Surrogate-model predictions

surrogate r2SCAN+rVV10 predicts that cubic NbC (100) deposited on perovskite PrScO3 (100) (remark: this method failed a lab check: work of separation) has a work of separation W_sep of 1.56 J m-2.

surrogate r2SCAN+rVV10 gives P63/mmc Tc(0001) on Cmcm SrSn(111) a work of separation W_sep of 2.16 J m-2.

surrogate r2SCAN+rVV10 gives cubic Mo3Ge (100) deposited on Heusler Co2MnSn (111) a work of separation W_sep of 4.75 J m-2.

surrogate r2SCAN+rVV10 predicts that fcc Al (100) deposited on orthorhombic HfSi2 (021) has a work of separation W_sep of 1.9 J m-2.

surrogate r2SCAN+rVV10 gives P63/mmc Hf2S(10-10) on R-3m RbLuS2(0001) (remark: this method failed a lab check: work of separation) a work of separation W_sep of 0.24 J m-2.

surrogate r2SCAN+rVV10 predicts that orthorhombic TiGe2 (111) deposited on cubic V3Sb (100) has a work of separation W_sep of 3.3 J m-2.

surrogate r2SCAN+rVV10 gives trigonal Ag2F (10-10) deposited on TiSi2 (010) [Fddd] a work of separation W_sep of 2.16 J m-2.

surrogate r2SCAN+rVV10 predicts that rhombohedral SrSn2As2 (0001) deposited on cubic ThN (111) has a work of separation W_sep of 1.32 J m-2.